Approximate values: calculated results with some random noise added.

Q: What is the approximate HSE06 transition level ε(+2/+1) measured from the VBM for Hf at the Al position neighboring Si at the Al position in wurtzite AlN (No. 186)? A: 4.68 eV.
Modelling zircon-type HfSiO4 (101) on a cubic ZnSe (110) substrate with approximate r²SCAN+rVV10 with HSE06 band edges, one finds that the conduction band lineup (film measured from the substrate) is 3.09 eV.
The approximate r²SCAN migration barrier ΔE_m in all three dimensions (upper limit) for Zr interstitial migration in bulk 2H-WSe2 (No. 194, +2 charge state, unpaired electrons: 2) (remark: r2SCAN's barrier changed by -0.15 eV from the smaller supercell to the larger, so it may not be converged in the cell's size) is about 3.5 eV.
Approximate HSE06 predicts the transition level ε(+2/0) measured down from the CBM for the H interstitial neighboring the H interstitial in zinc blende ZnSe (No. 216) to be about 2.03 eV.
Result for Ag at the Zn position neighboring Ga at the Zn position in wurtzite ZnO (No. 186), approximate HSE06 level, binding energy (E_F at the VBM, energy cost of separating the pair): about 0.2 eV.
Modelling Lu at the Hf position neighboring Lu at the Hf position in monoclinic HfO2 (remark: the host may rearrange around Lu_Hf–Lu_Hf(0)) with approximate HSE06, one finds that the transition level ε(0/−2) measured from the VBM is about 0.70 eV.
The approximate r²SCAN prediction for the binding energy (N_O (q = -1) + Vac_O (q = +1) ⇌ (N_O-Vac_O) (q = 0), energy cost of separating the pair) of N on O's site next to a vacancy of O in rhombohedral LaAlO3 (R-3c) is about 0.1 eV.
The metastable transition level ε(+4/+3) measured from the VBM that approximate HSE06 assigns to Mg at the Ti position neighboring N at the O position in anatase TiO2 is about 2.7 eV.
[approximate HSE06 (VASP, unrelaxed)] The impurity segregation energy from the bulk for Se for Ge in the film (site 3, with 4 Ti and 3 Si as neighbours) at a contact of amorphous Ti0.50(Si,Ge)0.50 on Si0.5Ge0.5, wide sample 3 is -1.65 eV.
Based on approximate r²SCAN, the binding energy (Cl_S (q = 0) + Cl_S (q = 0) ⇌ (Cl_S-Cl_S) (q = 0), energy cost of separating the pair) for Cl on S's site next to Cl on S's site in 2H-MoS2 (P63/mmc) is estimated at about 0.4 eV.
Note that the approximate HSE06 transition level ε(−1/−2) measured down from the CBM for F at the O position neighboring La at the Al position in α-Al2O3 (No. 167) (remark: some electrons of F_O–La_Al(-2) may be the host's own) is 0.68 eV.
In approximate HSE06, the transition level ε(+4/+2) measured down from the CBM associated with a Te vacancy defect neighboring a Te vacancy defect in sphalerite ZnTe (remark: v_Te–v_Te can rearrange into a lower defect) is about 2.07 eV.
In this work, the E_f^vac for diffusion of the Mn_Pt-Vac_Pt complex in fcc Pt (No. 225) (remark: In r2SCAN the guest polarises the host, so that the supercell has 16 Bohr magnetons at the lowest form, and 8 at the saddle) at the approximate r²SCAN level is 0.3 eV.
Approximate r²SCAN+rVV10 with HSE06 band edges puts the valence band lineup (bottom layer measured from the top layer) for 1L-SnS/1L-SnS2 (remark: unreliable, as it has next to no gap; this method failed a lab check: barrier for holes) at about -1.71 eV.
The approximate r²SCAN result for the dopant energy in bulk Al0.25Ga0.75N relative to bulk GaN of As replacing N at the interface between Al0.25Ga0.75N and the GaN(0001) substrate (2.85×10¹⁴ atoms/cm²) is 0.33 eV.
